Surrogate-model predictions

Crystal	Theory	Remark	Result
yttrium disilicate (110) covered by ditantalum boride (001)	ML-predicted r2SCAN+rVV10	this method failed a lab check: work of separation	separation work 1.49 J m-2
titanium trialuminide (112) covered by niobium(110)	ML-predicted r2SCAN+rVV10	-	separation work 3.72 J m-2
calcium tungstate (101) covered by HoRh(110)	ML-predicted r2SCAN+rVV10	this method failed a lab check: work of separation	separation work 1.29 J m-2
C2/c Ta2O5(100) on R-3 CaPdF6(01-12)	ML-predicted r2SCAN+rVV10	-	separation work 1.03 J m-2
Pa-3 PdSb2(100) on Cmcm NiB(010)	ML-predicted r2SCAN+rVV10	-	separation work 1.64 J m-2
barium germanate (001) covered by YbHg(100)	ML-predicted r2SCAN+rVV10	this method failed a lab check: work of separation	separation work 0.98 J m-2
P213 CoSi(100) on Pm-3m MgPd(100)	ML-predicted r2SCAN+rVV10	-	separation work 3.47 J m-2
Pca21 ZrO2(100) on R-3c TeO3(01-12)	ML-predicted r2SCAN+rVV10	-	separation work 2.74 J m-2
P4/nmm LaOF(101) on P42/nmc HfO2(101)	ML-predicted r2SCAN+rVV10	-	separation work 1.26 J m-2
tin monoxide (001) covered by barium antimonate (10-12)	ML-predicted r2SCAN+rVV10	-	separation work 0.55 J m-2
P6/mmm NbB2(0001) on C2/c Y2MoO6(110)	ML-predicted r2SCAN+rVV10	this method failed a lab check: work of separation	separation work 2.11 J m-2
tungsten(110) coating on zinc fluoride (110)	ML-predicted r2SCAN+rVV10	this method failed a lab check: a work of adhesion's change between two substrates	ideal work of separation (W_sep) 0.93 J m-2